(SiO$_2$)$_{0.917}$(Al$_2$O$_3$)$_{0.042}$(MgO)$_{0.042}$ glass; ML-DFT (r2SCAN) (remark: a learned potential made the glass); energy of formation per atom: -2.92 eV atom⁻¹